Properties predicted by machine learning for real and hypothetical materials (not calculations)

ML-r2SCAN run on NiPd2Zn [P4/mmm] finished: estimated band gap = 0.0 eV
ML-r2SCAN run on ZnHfRh2Ga [P3] finished: estimated band gap = 0.0 eV
ML-r2SCAN run on intermetallic VCo3Al2 [#123] finished: estimated band gap = 0.0 eV
ML-r²SCAN+U run on HfTiO4 [I41/a] finished: estimated band gap = 3.8 eV
ML-r2SCAN run on TlCaVO4 [P212121] finished: estimated band gap = 3.5 eV
ML-r2SCAN run on manganese iron carbide MnFe4C3 [#63] finished: estimated band gap = 0.0 eV
ML-r²SCAN+rVV10 run on magnesium calcium telluride Mg3CaTe4 [#115] finished: estimated band gap = 2.9 eV
ML-r2SCAN run on HfTiRh2 [Fm-3m] finished: estimated band gap = 0.0 eV
ML-r2SCAN run on Mn2CH [#25] finished: estimated band gap = 0.0 eV
ML-r2SCAN run on sodium yttrium scandium oxide Na4Y3ScO8 [#166] finished: estimated band gap = 4.8 eV
ML-r²SCAN+rVV10 run on Cs2Ag2CaCl6 [C2/m] finished: estimated band gap = 3.5 eV
ML-r2SCAN run on ErRh3Mn2 [Imma] (remark: 4f levels left out) finished: estimated band gap = 0.0 eV
ML-r²SCAN+rVV10 run on Nb3Te2I6 [#156] finished: estimated band gap = 0.3 eV
ML-r²SCAN+rVV10 run on Fe4O4(O2)3 [#12] finished: estimated band gap = 0.4 eV
ML-r2SCAN run on intermetallic Mn4IrAl [#38] finished: estimated band gap = 0.0 eV
ML-r2SCAN run on neodymium cobalt germanide Nd2Co3Ge5 [#72] (remark: 4f levels left out) finished: estimated band gap = 0.0 eV
ML-r2SCAN run on intermetallic Th5MoV6 [#12] finished: estimated band gap = 0.0 eV
ML-r2SCAN run on Y8MgIn3Ga8Sn [R3m] finished: estimated band gap = 0.0 eV
ML-r2SCAN run on LiCaP [P-6m2] finished: estimated band gap = 1.2 eV
ML-r2SCAN run on intermetallic Sc2Au2Zn3 [#12] finished: estimated band gap = 0.0 eV
ML-r2SCAN run on Hf2Al3Ni6IrPb3 [#166] finished: estimated band gap = 0.0 eV
ML-r2SCAN run on strontium copper nickel antimonide SrCu3Ni5Sb8 [#99] finished: estimated band gap = 0.0 eV
ML-r2SCAN run on intermetallic La22Y4Hf7Bi40 [#38] finished: estimated band gap = 0.0 eV
ML-r²SCAN+rVV10 run on Al2Te2S [Cmc21] finished: estimated band gap = 2.3 eV